Approximate values: calculated results with some random noise added.

If you need the relative energy E_rel on an interior Ge lattice site (main interface site taken as zero) for Sn_Ge at the GaAs/Ge(001) heterointerface (1.55×10¹⁴ cm⁻²), approximate r²SCAN gives about 0.21 eV.
For the relative energy when substituting for Ge in the first Ge atomic layer (main interface site = 0) of B in place of Ge at the interface of GaAs on Ge(110) (1.46×10¹⁴ per cm²), approximate r²SCAN yields 0.0 eV.
The approximate r²SCAN value of the energy change on moving the dopant from the main interface site to the N site in the sixth atomic layer on the GaN side for the In0.25Ga0.75N/GaN(0001) heterojunction with an interfacial Sb_N defect (2.85×10¹⁴ cm⁻²) is about 0.65 eV.
Approximate HSE06 puts the ΔE vs. main interface site (N site, GaN atomic layer 4) for the AlN/GaN(0001) heterojunction with an interfacial C_N defect (2.85×10¹⁴ cm⁻²) at 0.0 eV.
As for interfacial F_i in GaAs/Ge(110) (1.46×10¹⁴ cm⁻²), the interstitial energy in the GaAs interior with respect to the main interface site with approximate HSE06 comes out at about 0.21 eV.
The approximate r²SCAN result for the relative energy when substituting for Ga in the 8th GaAs atomic layer (main interface site = 0) of a substitutional Sn impurity (Al or Ga site) at the Al0.5Ga0.5As/GaAs(001) interface (1.56×10¹⁴ cm⁻²) is about 0.08 eV.
The approximate r²SCAN data give the E_rel (N site, GaN interior, main interface site = 0) for As in place of N at the interface of AlN on GaN(0001) (2.85×10¹⁴ per cm²) as 0.0 eV.
This section concerns the Ge/Si(111) heterojunction with B on an interfacial Ge or Si site (1.95×10¹⁴ cm⁻²), whose relative energy E_rel on an interior Si lattice site (main interface site taken as zero) in approximate r²SCAN is about 0.46 eV.
Within the approximate HSE06 approximation, the interstitial energy in the GaSb interior with respect to the main interface site for InAs on GaSb(001) with H incorporated interstitially at the interface (1.33×10¹⁴ cm⁻²) takes the value 0.00 eV.
With the approximate r²SCAN functional, the energy with respect to the main interfacial site when replacing arsenic in the first atomic layer of GaAs for a substitutional Bi impurity (As or P site) at the In0.5Ga0.5P/GaAs(001) interface (1.56×10¹⁴ cm⁻²) works out to about 0.11 eV.
Approximate HSE06 predicts the E_rel (Ga site, In0.5Ga0.5P interior, main interface site = 0) for B in place of Al, Ga or In at the interface of In0.5Al0.5P on In0.5Ga0.5P(001) (1.55×10¹⁴ per cm²) to be about 0.0 eV.
